Sr10Tl3Zn3Ag (Cm), neutral Zn vacancy, Zn-rich
functional: ML-r2SCAN meta-GGA
unrelaxed formation energy: 0.77 eV

PdCuS (Pnma, orthorhombic), point defect V_{S}⁰, S-rich
functional: ML-r2SCAN meta-GGA
unrelaxed formation energy: 2.47 eV

Mg3Ba2Si4 (C2/m, monoclinic), point defect V_{Ba}⁰, Ba-rich
functional: ML-r2SCAN meta-GGA
unrelaxed formation energy: 3.02 eV

Rh7Ag2Na2Sr (R-3m, rhombohedral), point defect V_{Sr}⁰, Sr-rich
functional: ML-r2SCAN meta-GGA
unrelaxed formation energy: 4.14 eV

HgAg2SiS4 (I-42m, tetragonal), point defect V_{Hg}⁰, Hg-rich
functional: ML-r2SCAN+rVV10
unrelaxed formation energy: 2.32 eV

Nb4SrO6 (P4/mmm, tetragonal), point defect V_{Sr}⁰, Sr-rich
functional: ML-r2SCAN meta-GGA
unrelaxed formation energy: 3.82 eV

GdSiGaO5 (P31, trigonal), point defect V_{Si}⁰, Si-rich
functional: ML-r2SCAN meta-GGA
unrelaxed formation energy: 15.9 eV

Fe7As17 (C2/m, monoclinic), point defect V_{As}⁰, As-rich
functional: ML-r2SCAN meta-GGA
unrelaxed formation energy: 2.15 eV

Tm3PmLa4Te8 (R-3m, rhombohedral), point defect V_{Tm}⁰, Tm-rich
functional: ML-r2SCAN+rVV10
unrelaxed formation energy: 0.79 eV

Pd8Mg2P (P4/mmm, tetragonal), point defect V_{P}⁰, P-rich
functional: ML-r2SCAN meta-GGA
unrelaxed formation energy: 3.68 eV

columbite Nb2CoO6, point defect V_{O}⁰, O-rich
functional: ML-r2SCAN meta-GGA
unrelaxed formation energy: 5.7 eV

CuCaN (P42/mmc, tetragonal), point defect V_{N}⁰, N-rich
functional: ML-r2SCAN meta-GGA
unrelaxed formation energy: 2.94 eV

SrTa2O6 (Pa-3, cubic), point defect V_{Sr}⁰, Sr-rich
functional: ML-r2SCAN meta-GGA
unrelaxed formation energy: 11.6 eV

Nb15C8Sb (P4/ncc, tetragonal), point defect V_{Nb}⁰, Nb-rich
functional: ML-r2SCAN meta-GGA
unrelaxed formation energy: 3.27 eV

ScGe3N5 (Pbca, orthorhombic), point defect V_{N}⁰, N-rich
functional: ML-r2SCAN meta-GGA
unrelaxed formation energy: 2.68 eV

NaGaH3BP2O10 (C2/c), neutral B vacancy, B-rich
functional: ML-r2SCAN meta-GGA
unrelaxed formation energy: 12.0 eV

Cs2Se2O7 (C2/c, monoclinic), point defect V_{Se}⁰, Se-rich
functional: ML-r2SCAN meta-GGA
unrelaxed formation energy: 10.9 eV

ZrNbO4 (P21/c), neutral Zr vacancy, Zr-rich
functional: ML-r2SCAN meta-GGA
unrelaxed formation energy: 8.0 eV

Hf4V3 (P6/mmm), neutral Hf vacancy, Hf-rich
functional: ML-r2SCAN meta-GGA
unrelaxed formation energy: 3.47 eV

GaNiHf (P-62m, hexagonal), point defect V_{Ga}⁰, Ga-rich
functional: ML-r2SCAN meta-GGA
unrelaxed formation energy: 3.13 eV

GaPdZr (P-62m, hexagonal), point defect V_{Pd}⁰, Pd-rich
functional: ML-r2SCAN meta-GGA
unrelaxed formation energy: 2.52 eV

In2TeSe4 (I4/m, tetragonal), point defect V_{In}⁰, In-rich
functional: ML-r2SCAN+rVV10
unrelaxed formation energy: 4.57 eV

YTaAs2 (Pnma), neutral As vacancy, As-rich
functional: ML-r2SCAN meta-GGA
unrelaxed formation energy: 3.76 eV

TiZnSe3 (R3c, rhombohedral), point defect V_{Se}⁰, Se-rich
functional: ML-r2SCAN meta-GGA
unrelaxed formation energy: 3.08 eV